Estimates from a network trained on simulations for possibly hypothetical materials:

With ML-DFT (r2SCAN), we obtain for tetragonal La3Mg2Cu12Sn2 [P-42m, no. 111] an incompressibility of 89 GPa.
Calculations on Ca3Al6N8 [Pbam] with ML-DFT (r2SCAN) yield an incompressibility of 150 GPa.
Calculations on LiCaRuAl [F-43m] with ML-DFT-PBEsol yield an incompressibility of 64 GPa.
With ML-DFT (r2SCAN), we obtain for cubic MgZnIrAs [F-43m, no. 216] an incompressibility of 126 GPa.